Estimates, from a fitted model

Columns: ML-estimated volume per atom [Å³]; ML-estimated characteristic Debye temperature [K]; ML-estimated rigidity [gigapascals]; ML-estimated highest Γ-point phonon frequency [cm⁻¹]
Ba3CuIrS6: 24.1 241 27.1 393
CsNaP2CrO9: 15.40 312 17.2 1274
K2LiVCl6: 23.9 230 10.7 360
TbSb7Rh4: 21.5 270 56 244
Cd7V4H2Se2O22: 13.10 320 27.2 1385
monoclinic As2Te2.8Se0.2 (C2/m): 28.0 183 19.1 203
Pr2S7Zr2: 22.0 309 38.2 381
NaZn0.57Sn1.43O4: 12.16 443 56 694
K2RbGaAs2: 32.1 190 10.6 263
KSrTaS4: 27.1 197 13.0 435
rhombohedral Tm2Cd17 (R-3m): 21.6 215 28.9 173
SiPtI: 24.7 188 22.2 534
CeGaAu3: 20.1 169 30.0 196
K4CaS3O12: 15.20 358 18.3 1160
ZnAsH5C2N4O3: 10.75 306 11.3 3284
C12F7Se3: 14.40 184 4.48 1787
cubic Hf3Si13Pt4 (Pm-3n): 15.65 385 75 433
Bi3Nb3O11: 13.74 315 45.6 871
tetragonal Sr2FeIrO6 (I4/m): 12.19 376 55 695
TaAuO4: 12.77 304 52 821
CsSb2SO9: 15.08 323 32.9 1190
TiCd2Se2ClO7F: 15.21 291 25.1 866
Li11P3Pb2W: 16.72 293 25.3 474
EuTe4: 32.2 154 17.0 167